Approximate values from a learned model for materials that may not exist

ML-r2SCAN meta-GGA gives rhombohedral AuPt$_{2}$Pd [R$\bar{3}$m, No. 166] an absorptance averaged over the solar spectrum in the opaque limit of 24.9 %.
ML-r²SCAN shifted to the HSE06 gap predicts that trigonal VPaAlO$_{6}$ [P312, No. 149] has a direct absorption coefficient at 589 nm of 0.0 per μm.